ML-DFT-r2SCAN gives non-crystalline As$_{29}$Te$_{61}$Se$_{10}$ (at.%) (remark: a learned potential made the glass) a low-frequency dielectric constant of 27.

ML-DFT-r2SCAN predicts that the RhCoCa (101) surface (space group Pnma, no. 62) has an adsorption energy E$_{ads}$ of F at the r2SCAN level of -2.5 eV.

ML-r²SCAN+rVV10 with HSE06 band edges gives I4/mcm TiSb2(101) on Fm-3m Ba2MgWO6(100) (remark: this method failed a lab check) a barrier height Φ$_{Bn}$ of 0.6 eV.

ML-DFT-r2SCAN gives a neutral Te vacancy in Ca27Po2Te25 (space group Immm) (Te-rich) a ΔE$_f$ of 4.5 eV.

ML-DFT-r2SCAN gives Pd$_2$CaBaP$_2$ (space group P$\bar{3}$m1, no. 164) an estimated VBM–CBM gap of 0.0 eV.

ML-r²SCAN with hybrid band edges gives Y$_{0.6}$Al$_{0.4}$O$_{1.5}$ on top of InAs (remark: a learned potential made the glass; this method failed a lab check) a conduction band offset (CBO, barrier for electrons) of 3.4 eV.

an ML model of a dielectric-dependent hybrid + SOC gives the junction between β-AlGaO$_3$ and β-(Al$_x$In$_{1-x}$)$_2$O$_3$ (x = 0.75), coherently strained to ($\bar{2}$01)-oriented β-AlIn$_{0.25}$Ga$_{0.75}$O$_3$ (remark: this method failed a lab check) a barrier height for holes going from β-AlGaO$_3$ to β-Al$_{1.5}$In$_{0.5}$O$_3$ of -0.2 eV.

ML-DFT-r2SCAN gives a neutral Sc vacancy in Sc20Si3Se11S6 (space group P63/mcm) (Sc-rich) a ΔE$_f$ of 0.7 eV.

ML-r²SCAN+rVV10 gives LiCaZnSiN3 (space group C2/m) an estimated VBM–CBM gap of 3.0 eV.

ML-DFT-r2SCAN gives Pd$_2$In$_8$Y (space group C2/m, no. 12) a formation energy of -0.4 eV atom⁻¹.

ML-DFT-r2SCAN predicts that Ga$_3$PtIn$_2$ (space group Pmm2, no. 25) has an estimated VBM–CBM gap of 0.0 eV.

ML-r²SCAN+rVV10 with HSE06 band edges gives the Cr(110)–NaCl(110) (rock salt structure) interface a barrier height Φ$_{Bn}$ of 1.7 eV.

ML-r²SCAN+rVV10 gives In$_3$MgSc$_4$ (space group I4/mmm, no. 139) an estimated VBM–CBM gap of 0.0 eV.

ML-DFT-HSE06 gives P20S3 (space group P42/mnm) an optical permittivity ε$_{opt}$ of 7.1.

ML-DFT-r2SCAN gives Ni$_6$CuLi$_3$ (space group Pnma, no. 62) a B$_0$ of 117 GPa.

ML-DFT-r2SCAN gives the Ga$_2$LiPS$_2$ (101) surface (space group I$\bar{4}$m2, no. 119) a surface energy σ of 0.7 J/m².

ML-DFT-r2SCAN gives Ga$_2$Nd$_2$ZnO$_7$ (space group Cmc2$_1$, no. 36) a rigidity modulus of 68 GPa.

ML-r²SCAN+rVV10 gives non-crystalline Al$_{15}$Te$_{18}$Se$_{67}$ (at.%) (remark: a learned potential made the glass) an energy of formation of -0.2 eV atom⁻¹.

ML-DFT-r2SCAN predicts that Sr4Pd4O11 (space group P1) has an estimated VBM–CBM gap of 0.9 eV.

ML-DFT-HSE06 predicts that the CaFe$_2$O$_7$B$_2$ (0001) surface (space group R32, no. 155) (from the bulk band edges) has an ionization potential of 5.7 eV.

an ML model of a dielectric-dependent hybrid + SOC predicts that the junction between β-AlGaO$_3$ and β-(Ga$_x$In$_{1-x}$)$_2$O$_3$ (x = 0.75), coherently strained to (010)-oriented β-Al$_{0.25}$Ga$_{1.75}$O$_3$ (remark: this method failed a lab check) has a barrier height for holes going from β-AlGaO$_3$ to β-Ga$_{1.5}$In$_{0.5}$O$_3$ of -0.1 eV.

ML-DFT-PBEsol gives Al$_3$Mn$_2$ (space group C2/c, no. 15) a B$_0$ of 150 GPa.

ML-r²SCAN+rVV10 gives Mn2Te3S (space group P-3m1) an estimated VBM–CBM gap of 0.0 eV.

ML-DFT-HSE06 gives HfMgSb$_2$O$_8$ (space group Cmmm, no. 65) a static ε$_r$ of 14.